According to ML-r2SCAN, Hf49Co4Pb7N15 (space group P63/m) has an energy of the lowest-lying plasmon of 17.5 eV.
According to ML-r2SCAN, hexagonal AlNY2 (space group P63/mmc) has an energy of the lowest-lying plasmon of 12.7 eV.